Estimates, from a fitted model

For each compound: ML-estimated hardness [HV]; ML-estimated bulk modulus K [GPa]; ML-estimated atomic volume [Å³ per atom]; ML-estimated formation enthalpy [eV/atom]; ML-estimated elastic modulus [GPa]
Bi1 Co1 Cr1 Cu1 Ni1 308, 108, 14.7, 0.03, 120
MoRh2C2Se 951, 179, 13.1, -0.09, 200
KH7PtO6 188, 35.1, 9.5, -1.1, 46
V0.1Zn0.9C 950, 131, 11.7, 0.16, 160
Ni3 Rh1 Si1 Tb1 849, 161, 14.3, -0.67, 200
Fe0.9Ni0.1As 813, 126, 13.9, -0.24, 200
In0.74Mn2.26 403, 70, 15.8, -0.03, 120
C7 Ce4 Pd6 W6 824, 179, 14.7, -0.35, 190